Learned estimates of DFT results for known or invented materials

Within ML-DFT (r2SCAN), GeSi8C9 [Imm2] is found to have a shear modulus of 200 GPa.
RbLiFeP2 [P-4b2] was studied in ML-hybrid DFT (HSE06), where its predicted Eg equals 0.0 eV.
Within ML-r2SCAN+rVV10, Sn4Si2TeSe2S5 [P1] is found to have a bulk modulus of 21 GPa.
Within ML-r2SCAN+rVV10, Na3Se2S [P-62m] is found to have a hole effective mass of 1.3 mₑ.
amorphous Ga0.86Ta0.14Ox was studied in ML-r2SCAN+rVV10 (remark: a learned potential made the glass), where its Young's modulus equals 108 GPa.
The (201) surface plane of Hf4O [P2/m] was studied in ML-DFT (r2SCAN), where its surface energy σ equals 2.0 J/m².
amorphous silicon aluminum zirconium oxynitride (Si0.54Al0.32Zr0.14O1.058N0.521) was studied in ML-r2SCAN with HSE06's shift (remark: a learned potential made the glass; this method failed a lab check), where its predicted Tauc gap energy ET equals 4.1 eV.
The (011) surface plane of Rb3Sc6Ag9Te10S5 [P2_12_12_1] (from the bulk band edges) was studied in ML-hybrid DFT (HSE06), where its ionization potential (IP) equals 4.8 eV.
Within ML-r2SCAN+rVV10, C5H6N4 [P-1] is found to have a bulk modulus of 15 GPa.
Within ML-HSE06 + spin-orbit coupling, Si0.8125Ge0.1875/GaAs on Ge(110) (remark: this method failed a lab check) is found to have a conduction band offset Ec(second layer) − Ec(first layer) of 0.3 eV.
Within ML-r2SCAN+rVV10, the (101) surface of LiCa2BiO [P4/mmm] is found to have an ionization potential (IP) of 2.9 eV.
1L-antimonene in contact with Re(10-10) was studied in ML-r2SCAN+rVV10, where its Wad (unrelaxed) equals 3.2 J/m².
The (0001) surface plane of ScF3 [R-3] was studied in ML-r2SCAN+rVV10, where its ionization potential (IP) equals 10.3 eV.
The (111) surface plane of ScSb5O14 [P2_1] was studied in ML-DFT (r2SCAN), where its surface energy σ equals 1.3 J/m².
Within ML-r2SCAN+rVV10, amorphous Ge0.52La0.27Si0.21O1.86 (remark: a learned potential made the glass) is found to have a ΔE_form of -2.5 eV per atom.
Within ML-r2SCAN+rVV10 with HSE06 band edges, the cubic KCl(100)/β-In2S3(001) heterojunction is found to have a valence band offset Ev(film) − Ev(substrate) of -1.9 eV.
La2CoSn2 [C2/m] was studied in ML-DFT (r2SCAN), where its bulk modulus equals 59 GPa.
Within ML-DFT (r2SCAN), Sc3Co2Rh [P-3m1] is found to have a bulk modulus of 116 GPa.
Within ML-DFT (r2SCAN), Y2Pt3Sn5 [Cmc2_1] is found to have an electron-phonon resistivity at 300 K of 48 uOhm cm.
Within ML-r2SCAN with HSE06's shift, amorphous Ta0.49Ga0.43Ti0.08O2.03 (remark: a learned potential made the glass; this method failed a lab check) is found to have a predicted Tauc gap energy ET of 4.6 eV.
The (001) surface plane of Li2CaSn4 [I4/mmm] was studied in ML-DFT (r2SCAN), where its ΔE_CO* (r2SCAN) equals -0.5 eV.
Within ML-DFT (r2SCAN), the (11-20) surface plane of Al [P6_3/mmc] is found to have a surface energy σ of 1.0 J/m².
SrAg2S2 [P-3m1] was studied in ML-hybrid DFT (HSE06), where its electronic dielectric constant equals 5.7.
KNa2InBr6 [R3] was studied in ML-r2SCAN+rVV10, where its electron band mass equals 0.8 mₑ.
two-layer InOCl was studied in ML-r2SCAN+rVV10 (remark: this method failed a lab check), where its work of separation W_sep equals 0.21 J/m².
N on O's site in HfV2O7 [Pa-3] (in the growth that favours it most) was studied in ML-r2SCAN with HSE06 band edges (remark: further charges may be stable), where its formation energy ΔEf with the Fermi level at the center of the bandgap equals 3.6 eV.
Within ML-HSE06 + spin-orbit coupling, the junction between GaAs and Al0.875Ga0.125As0.3125P0.6875 grown on Al0.625Ga0.375As(001) (remark: this method failed a lab check) is found to have a conduction band offset Ec(second layer) − Ec(first layer) of -0.1 eV.
A dilute solid solution of phosphorus in face-centered cubic Ru was studied in ML-DFT (r2SCAN), where its solution energy E_sol (elemental solute reference) equals 0.1 eV.
Within ML-r2SCAN+rVV10 with HSE06 band edges, the selenium self-interstitial (Se_i) in Zn7BeTeSe7 [R3m] (remark: further charges may be stable) is found to have a (+1/0) thermodynamic transition level above the valence band edge of 0.1 eV.
Within ML-r2SCAN and r2SCAN+rVV10, Ag2S5 [P2_12_12_1] is found to have an electronic dielectric constant of 6.9.
Y2NiRhAl [Imm2] was studied in ML-DFT (r2SCAN), where its shear modulus equals 35 GPa.
LaIrIn4 [Cmcm] was studied in ML-r2SCAN+rVV10, where its shear modulus equals 36 GPa.